These calculated values have been blurred a little, so none is exact

We ran approximate HSE06 hybrid DFT on the complex formed by hydrogen in an interstitial position and aluminum substituting for gallium (H(i)–Al(Ga)) in wurtzite gallium nitride (P63mc) and found that its association energy (EF at midgap, energy cost of separating the pair) is -0.19 eV.
When boron-vacancy-assisted migration of boron-site beryllium in zinc-blende boron nitride (net charge -4) is calculated with approximate r2SCAN meta-GGA (remark: The guest and the vacancy have formal charges of one sign, so they may repel, and be kept together only by the definition), the energy barrier for three-dimensional migration is 3.42 eV.